ML estimates for real and hypothetical materials (not first-principles results).

Task: estimate the ML-r2SCAN+U result for Li3MgUF8 (Pnma, no. 62).
Answer: bulk modulus 72 GPa

Task: estimate the ML-DFT-r2SCAN result for PrHoO3 (Pnma, no. 62).
Answer: κ_L (avg., isotopically pure, 300 K, r2SCAN-BTE) 2.06 W/m·K

Task: estimate the ML-DFT-r2SCAN result for Ag2Mo2O7 (P-1, no. 2).
Answer: static k value 14.3

Task: estimate the ML model of a dielectric-dependent hybrid with spin–orbit coupling result for β-(In0.125Ga0.875)2O3/β-AlGaO3, strained to β-Al0.75Ga1.25O3 (001) (remark: this method failed a lab check).
Answer: band offset CBM(β-AlGaO3) − CBM(β-In0.25Ga1.75O3) 1.18 eV

Task: estimate the ML-DFT-r2SCAN result for a crystalline PdWC2/a-HfO2 stack (remark: a learned potential made the glass).
Answer: work of separation with slabs frozen at the interface geometry 1.37 J m⁻²

Q: What does ML-DFT-r2SCAN give for Sc in Rh at 900 K?
A: The free energy of grain boundary segregation is -0.43 eV.

Q: What does ML-DFT-r2SCAN give for the W(Sb) alloy at 700 K?
A: The free energy of grain boundary segregation is -1.83 eV.

Q: What does ML-DFT-r2SCAN give for a dilute Sb solute in Mn (P4132)?
A: The solution enthalpy referenced to the pure solute element is -0.15 eV.